Q: What does ML-r2SCAN+rVV10 give for a bilayer of AlO(OH) (remark: this method failed a lab check)?
A: The work of separation is 0.931 J m-2.

Q: What does ML-r2SCAN+rVV10 give for a bilayer of InSiS3 (remark: this method failed a lab check)?
A: The work of separation is 0.242 J m-2.

Task: estimate the ML-r2SCAN+rVV10 result for a bilayer of SeI2 (remark: this method failed a lab check).
Answer: work of separation 0.226 J m-2

Q: What does ML-r2SCAN+rVV10 give for a bilayer of Cu3In2S6 (remark: this method failed a lab check)?
A: The work of separation is 0.400 J m-2.

Q: What does ML-r2SCAN+rVV10 give for a bilayer of Nb2PtSe6 (remark: this method failed a lab check)?
A: The work of separation is 0.354 J m-2.

Task: estimate the ML-r2SCAN+rVV10 result for a bilayer of Pb3Br8 (remark: this method failed a lab check).
Answer: work of separation 0.226 J m-2

Task: estimate the ML-r2SCAN+rVV10 result for a bilayer of PbNb2Te4 (remark: this method failed a lab check).
Answer: work of separation 0.376 J m-2

Task: estimate the ML-r2SCAN+rVV10 result for a bilayer of Sn3I2Se6 (remark: this method failed a lab check).
Answer: work of separation 0.257 J m-2

Q: What does ML-r2SCAN+rVV10 give for bilayer InBr3 (remark: this method failed a lab check)?
A: The work of separation is 0.176 J m-2.

Task: estimate the ML-r2SCAN+rVV10 result for a bilayer of Ta2PdTe6 (remark: this method failed a lab check).
Answer: work of separation 0.352 J m-2

Q: What does ML-r2SCAN+rVV10 give for bilayer Sr3Fe2O5I2 (remark: this method failed a lab check)?
A: The work of separation is 0.292 J m-2.

Q: What does ML-r2SCAN+rVV10 give for a bilayer of LaBr2 (remark: this method failed a lab check)?
A: The work of separation is 0.201 J m-2.

Task: estimate the ML-r2SCAN+rVV10 result for a bilayer of Ru3SiGe6 (remark: this method failed a lab check).
Answer: work of separation 0.439 J m-2

Q: What does ML-r2SCAN+rVV10 give for a bilayer of FeCl3 (remark: this method failed a lab check)?
A: The work of separation is 0.192 J m-2.

Q: What does ML-r2SCAN+rVV10 give for bilayer NbCd2Cl2 (remark: this method failed a lab check)?
A: The work of separation is 0.281 J m-2.

Q: What does ML-r2SCAN+rVV10 give for a bilayer of CuTlP2Se6 (remark: this method failed a lab check)?
A: The work of separation is 0.276 J m-2.

Q: What does ML-r2SCAN+rVV10 give for a bilayer of Nb2NaS4 (remark: this method failed a lab check)?
A: The work of separation is 0.371 J m-2.

Task: estimate the ML-r2SCAN+rVV10 result for a bilayer of ScOBr (remark: this method failed a lab check).
Answer: work of separation 0.213 J m-2

Q: What does ML-r2SCAN+rVV10 give for a bilayer of AgTe2Cl (remark: this method failed a lab check)?
A: The work of separation is 0.370 J m-2.

Task: estimate the ML-r2SCAN+rVV10 result for a bilayer of TiTeS (remark: this method failed a lab check).
Answer: work of separation 0.319 J m-2

Q: What does ML-r2SCAN+rVV10 give for a bilayer of CuTe2Br (remark: this method failed a lab check)?
A: The work of separation is 0.314 J m-2.

Task: estimate the ML-r2SCAN+rVV10 result for a bilayer of PdSeS (remark: this method failed a lab check).
Answer: work of separation 0.413 J m-2

Q: What does ML-r2SCAN+rVV10 give for bilayer MgCr2Se4 (remark: this method failed a lab check)?
A: The work of separation is 0.324 J m-2.

Q: What does ML-r2SCAN+rVV10 give for a bilayer of FeOI (remark: this method failed a lab check)?
A: The work of separation is 0.258 J m-2.

Q: What does ML-r2SCAN+rVV10 give for a bilayer of CoC4H2O4(H2O)2 (remark: this method failed a lab check)?
A: The work of separation is 0.524 J m-2.

Task: estimate the ML-r2SCAN+rVV10 result for bilayer phosphorus (group 64) (remark: this method failed a lab check).
Answer: work of separation 0.374 J m-2

Q: What does ML-r2SCAN+rVV10 give for bilayer bismuth (remark: this method failed a lab check)?
A: The work of separation is 0.374 J m-2.

Task: estimate the ML-r2SCAN+rVV10 result for bilayer CoNiS4 (remark: this method failed a lab check).
Answer: work of separation 0.791 J m-2

Task: estimate the ML-r2SCAN+rVV10 result for a bilayer of CoTe (remark: this method failed a lab check).
Answer: work of separation 0.368 J m-2

Q: What does ML-r2SCAN+rVV10 give for a bilayer of NbPdTe5 (remark: this method failed a lab check)?
A: The work of separation is 0.357 J m-2.

Task: estimate the ML-r2SCAN+rVV10 result for bilayer AgC2S2O6F6 (remark: this method failed a lab check).
Answer: work of separation 0.157 J m-2

Q: What does ML-r2SCAN+rVV10 give for a bilayer of WFeCl5 (remark: this method failed a lab check)?
A: The work of separation is 0.214 J m-2.